CrHIO₃·2H₂O (space group No. 19) | ML-r²SCAN+U and HSE06 | ε_s 6.43
H₁₉C₂₃N₅ (space group No. 5) | ML-r2SCAN meta-GGA (remark: without LO-TO splitting) | maximum zone-center phonon frequency (no LO-TO splitting) 3402 cm^-1
cubic MgAg(110)/monoclinic LaTaO₄(100) | ML-r²SCAN+rVV10 (remark: this method failed a lab check) | work of interfacial separation 0.99 J m-2
Pt₃Au₁₃ (space group No. 38) | ML-r2SCAN meta-GGA | plasma frequency ω_p 6.46 eV